Values estimated by a neural network (not first-principles results).

ML-DFT-r2SCAN run on MgZnS2 [Cm], at 300 K finished: c-axis lattice thermal conductivity = 14.2 W/(m·K)
ML-DFT-r2SCAN run on La16Zr9Ni4Pt3 [Cm] finished: width of the hyperbolic region = 0.000 eV
ML-DFT-r2SCAN run on PrMo6S8 [R-3] finished: C13 = 61 GPa
ML-DFT-r2SCAN run on Ga4Ca3Au2 [C2/m] finished: abs. cross section per particle volume (small sphere in water, 400–700 nm) = 20.6 μm²/μm³
ML-DFT-r2SCAN run on HfPdAg(0 0 1) [P4/nmm] finished: direction-averaged surface stress (tensile positive) = 2.34 N/m
ML-DFT-r2SCAN run on LaBeAuGe2 [P4/nmm] finished: mean sound speed = 2.59 km/s
ML-DFT-r2SCAN run on Mg2Zr6Sn3Pt [P4/mbm] finished: density ρ = 7.30 g/cm³
ML-r²SCAN+rVV10, against HSE06's band edges run on TiRuO3 [R-3], N on O's site finished: deepest defect level measured from the nearest band edge = 0.59 eV
ML-DFT-r2SCAN run on SrNi4Sn2 [I4/mcm] finished: ε2^inter(2 eV) = 10.3
ML-DFT-r2SCAN run on TiCr2Ir3 [Cmmm] finished: reflectance at a wavelength of 650 nm = 59.1 %
ML-DFT-r2SCAN run on TcAs [P213], at 300 K finished: ρc_v = 2.50 MJ/(m³ K)
ML-DFT-r2SCAN run on Sc12Ga2Co4Ni2AgAu3 [P4/nmm] finished: quasi-static Q_LSPR (−ε1/ε2) at 633 nm = 0.03
ML-DFT-r2SCAN run on Sr3La3Pd4 [Amm2] finished: ε2^inter(1.25 eV) = 24.5
ML-DFT-r2SCAN run on NbIrGe [Pnma] finished: C12 = 192 GPa
ML-r²SCAN+rVV10 shifted to the HSE06 gap run on BiAlSeCl4 [I-4] finished: α at 589 nm (direct transitions only) = 0.0 per μm
ML-DFT-r2SCAN run on Fr6CaGa4Cl2F26 [R-3c], at 300 K finished: c-axis lattice thermal conductivity = 0.61 W/(m·K)